Values estimated by a neural network for known or invented materials (not simulated directly)

Crystal  Functional  Electron barrier [eV]
W (110) coating on YVO4 (110)  ML-r2SCAN+rVV10 with HSE06 band edges  0.38
Na (110) coating on Al2SiO5 (101)  ML-r2SCAN+rVV10 with HSE06 band edges  1.64